Rough figures, taken from calculations and perturbed at random.

Note on the GaSe monolayer/Rh(100) interface: work of separation without relaxation with approximate r2SCAN+rVV10 is 1.1 J m-2.
The approximate DFT-HSE06 data give the pairing energy for N<sub>O</sub> (q = +2) + Va<sub>O</sub> (q = +2) -> (N<sub>O</sub>-Va<sub>O</sub>) (q = +4) (positive = bound) for a defect pair of a vacant O site and N on the O site in A-type lanthanum sesquioxide (remark: the host may rearrange around N_O(+2); a level of N_O–v_O may be missing) as -0.69 eV.
According to approximate DFT-HSE06, the donor level (+/0) below E<sub>c</sub> for a defect pair of Al on the Si site and Al on the Si site in HfSiO<sub>4</sub> (hafnium(IV) silicate) (I4<sub>1</sub>/amd) (remark: the host may rearrange around Al_Si–Al_Si(+1)) equals about 6.61 eV.
The table lists the approximate DFT-r2SCAN partition energy E<sub>part</sub> (in In<sub>0.5</sub>Ga<sub>0.5</sub>As − in InP) for N substituting for As or P at the In<sub>0.5</sub>Ga<sub>0.5</sub>As/InP(001) interface (1.43 × 10¹⁴ atoms per square centimeter) as 0.03 eV.
At the approximate DFT-HSE06 level, the transition level (5-/6-) above E<sub>v</sub> for Mg on Hf's site next to Ta on Hf's site in HfO2 (Pca21) (remark: some electrons of Mg_Hf–Ta_Hf(-5) may be the host's own; Mg_Hf–Ta_Hf(-5) may not be converged; some electrons of Mg_Hf–Ta_Hf(-6) may be the host's own; Mg_Hf–Ta_Hf(-6) may not be converged) is 5.63 eV.
The value we adopt for the approximate DFT-HSE06 metastable donor level (+/0) below E<sub>c</sub> of As on Ga's site next to interstitial H in zinc-blende GaAs (F-43m) is 0.3 eV.
We consider phosphorus in gold at 450 K, for which the approximate DFT-r2SCAN grain boundary segregation energy for the lowest-energy site is about -0.86 eV.
Our approximate DFT-HSE06 estimate of the metastable donor level (+/0) above E<sub>v</sub> for a defect pair of a H interstitial and Ge on the Al site in alpha-aluminum(III) oxide is about 3.9 eV.
In this work, the E<sub>mig</sub> within the (0 0 1) plane for interstitial Ge diffusion in bulk 2H-tungsten(IV) selenide (q=+2) (remark: r2SCAN's barrier changed by -0.14 eV from the smaller supercell to the larger, so it may not be converged in the cell's size) at the approximate DFT-r2SCAN level is 1.07 eV.
As for zinc replacing germanium or silicon at the interface between the Ge layer and the Si<sub>0.25</sub>Ge<sub>0.75</sub>(001) substrate (1.59 × 10¹⁴ atoms per square centimeter) (remark: the alloy is an ordered stand-in), the partition energy ΔE (in Ge − in Si<sub>0.25</sub>Ge<sub>0.75</sub>) with approximate DFT-r2SCAN comes out at -0.20 eV.
For Sc_Al, Sc_Ga or Sc_In at the In<sub>0.5</sub>Al<sub>0.5</sub>As/In<sub>0.5</sub>Ga<sub>0.5</sub>As(001) interface (0.72 × 10¹⁴ atoms per square centimeter), the ΔE<sub>seg</sub> (In<sub>0.5</sub>Al<sub>0.5</sub>As bulk → interface) expected from approximate DFT-r2SCAN is about -0.1 eV.
With approximate PBE0, the pairing energy for O<sub>N</sub> (q = +1) + Va<sub>N</sub> (q = +3) -> (O<sub>N</sub>-Va<sub>N</sub>) (q = +4) (positive = bound) for a defect pair of a vacant N site and O on the N site in wurtzite aluminium nitride (remark: O_N–v_N(+4) may not be converged) is -1.15 eV.
With exchange and correlation described by approximate r2SCAN with HSE06 band edges, the n-SBH for Be on Ga<sub>2</sub>AsSb(110) (remark: this method failed a lab check: a barrier's change between two contacts on one III–V crystal; this method failed a lab check: a barrier's change between two nitrides or other such compounds on Si or Ge) is -0.34 eV.
Within approximate DFT-HSE06, the pairing energy for neutral pair from neutral constituents (positive = bound) for a defect pair of a vacant O site and F on the O site in alpha-aluminum(III) oxide (R-3c) comes to 1.42 eV.
System: PtTeSe on PtSe2; functional: approximate r2SCAN+rVV10 with HSE06 band edges; CBO (PtTeSe relative to PtSe<sub>2</sub>): about -0.45 eV.
The value we adopt for the approximate DFT-HSE06 site energy w.r.t. the main interface site (substitutional, bulk-like Si) of the Si<sub>0.5</sub>Ge<sub>0.5</sub>/Si(111) heterojunction with C on an interfacial Ge or Si site (1.95 × 10¹⁴ atoms per square centimeter) (remark: the alloy is an ordered stand-in) is about 0.10 eV.
The lowest energy found at a separation of 4.68 Å relative to the nearest-neighbor pair (charge state +2) for a defect pair of Cl on the Se site and Cl on the Se site in 2H-tungsten(IV) selenide (P6<sub>3</sub>/mmc) (remark: Cl_Se–Cl_Se(+2) has its parts in two layers), according to approximate DFT-r2SCAN, is about 0.46 eV.
The predicted segregation energy per defect for a Σ3 (111) twin boundary in iridium with chlorine replacing the host atom at one spacious site per 2 boundary unit cells, using approximate DFT-r2SCAN, is about -2.0 eV.
